Estimates, from a fitted model

For each compound: ML-estimated bulk modulus [GPa]; ML-estimated enthalpy of formation from the elements [eV per atom]
monoclinic silver nickel scandium oxide (Ag₂Ni₂Sc₁₂O₂₁) (C2/c): 170, -3.29
CaSbO₂Br: 41, -2.18
yttrium holmium hydride (Y₀.₉₅Ho₀.₀₅H₁.₉₂): 80, -0.78
intermetallic PrZr₂: 58, -0.07
Si₇Os₃: 220, -0.36
Lu2SbO2: 90, -2.83
HfSe₀.₁Te₁.₉: 32, -0.97
barium nickel boride (Ba₂NiB₂): 39, -0.24
titanium tantalum aluminum carbide (TiTaAlC): 190, -0.68
B₁₂Ho₀.₁Yb₀.₉: 200, -0.31
monoclinic TaNSe (P2₁/c): 76, -1.02
intermetallic Fe₀.₉₅₁Co₀.₀₄₉: 160, 0.01
copper europium palladium boride (Cu₀.₉EuPd₂.₁B₀.₃₂): 110, -0.55
La₀.₂₆Y₀.₇₄H₀.₂₄O₂: 130, -3.29
mercury zinc sulfide (Hg₀.₈Zn₀.₂S): 60, -0.38
Si₂Ni₈Sn: 190, -0.39